# Properties predicted by machine learning

With ML-r2SCAN and r2SCAN+rVV10, we obtain for Ca3OTe2 (Ccce, orthorhombic) a static dielectric constant of 13.
With ML-r²SCAN, we obtain for MoSc6O12 (R-3, rhombohedral) a static dielectric constant of 40.
With ML-r2SCAN and r2SCAN+rVV10, we obtain for BaIn2Se4 (I422) a static dielectric constant of 10.
With ML-r²SCAN, we obtain for CsCa2(HPO4)(H2PO4)3·2H2O (P1, triclinic) a static dielectric constant of 6.4.
Calculations on Cd3Si6O6C3N10 (P3, trigonal) with ML-PBE0 yield a static dielectric constant of 6.0.
With ML-r2SCAN and r2SCAN+rVV10, we obtain for BaAu2SnSe3S (P1) a static dielectric constant of 13.
Calculations on RbBe2(BO3)F2 (R32) with ML-r²SCAN yield a static dielectric constant of 4.8.
With ML-HSE06, we obtain for ordered ZnTe0.75S0.25 (Pmc21, orthorhombic) a static dielectric constant of 10.
Calculations on ZnCa2O3 (C2221, orthorhombic) with ML-r2SCAN+U and HSE06 yield a static dielectric constant of 12.
With ML-r2SCAN+rVV10, we obtain for InS (Pnnm, orthorhombic) a static dielectric constant of 15.
Calculations on In4B6Se10S5 (Cc, monoclinic) with ML-r²SCAN yield a static dielectric constant of 9.
Calculations on LaLi2CsI6 (R-3, rhombohedral) with ML-r2SCAN and r2SCAN+rVV10 yield a static dielectric constant of 8.
With ML-r²SCAN, we obtain for ZnMgRb2K2O4 (Cmc21, orthorhombic) a static dielectric constant of 10.
With ML-r2SCAN+U+rVV10 and HSE06, we obtain for CsMoH2Br8 (P63/m) a static dielectric constant of 7.
With ML-r²SCAN, we obtain for Ag3AsSe3 (Pna21, orthorhombic) a static dielectric constant of 13.
With ML-r2SCAN and r2SCAN+rVV10, we obtain for K2Na3PSe9 (Pmm2) a static dielectric constant of 8.
With ML-r²SCAN, we obtain for Tm4Zr3O12 (P1) a static dielectric constant of 20.
With ML-HSE06, we obtain for NbTm3Ca3Si2O14 (P321, trigonal) a static dielectric constant of 23.
Calculations on C14H20CaO2 (Fdd2, orthorhombic) with ML-r²SCAN yield a static dielectric constant of 3.8.
Calculations on Y3Rb3Se4S2 (Cmcm, orthorhombic) with ML-r2SCAN and r2SCAN+rVV10 yield a static dielectric constant of 11.
Calculations on Nd3NaB2C2S4 (Pnma, orthorhombic) with ML-r2SCAN and r2SCAN+rVV10 yield a static dielectric constant of 15.
Calculations on GaAuBaSe3 (P4/n, tetragonal) with ML-r2SCAN and HSE06 yield a static dielectric constant of 12.
With ML-r2SCAN+U and HSE06, we obtain for LiTiO5P (P-1, triclinic) a static dielectric constant of 16.
Calculations on CrAgS2 (R3m, rhombohedral) with ML-r2SCAN and HSE06 yield a static dielectric constant of 15.
With ML-r2SCAN+U and HSE06, we obtain for Na2Fe(SO4)2 (P21/c) a static dielectric constant of 6.5.
With ML-r2SCANh, we obtain for Sr2PdTiO6 (P21/c) a static dielectric constant of 43.
Calculations on As2S2Se (R-3m, rhombohedral) with ML-r2SCAN and r2SCAN+rVV10 yield a static dielectric constant of 204.
Calculations on V2Mn2BaO8 (R-3, rhombohedral) with ML-r2SCAN+U, with HSE06's ε∞ yield a static dielectric constant of 14.
Calculations on Nb2Tm2Ba5O14 (R3, rhombohedral) with ML-r²SCAN yield a static dielectric constant of 36.
Calculations on SnCa2O2S2 (C2/m, monoclinic) with ML-r²SCAN yield a static dielectric constant of 18.
Calculations on SnIn3Ba2O9 (I4, tetragonal) with ML-HSE06 yield a static dielectric constant of 19.
With ML-r2SCAN and r2SCAN+rVV10, we obtain for Ag2SiTeS4 (P1, triclinic) a static dielectric constant of 13.